formula	symmetry	theory	formation energy per atom [eV atom⁻¹]
hexagonal BCo$_3$Ge$_3$Ni$_2$	P6$_3$/mcm	ML-r²SCAN	-0.09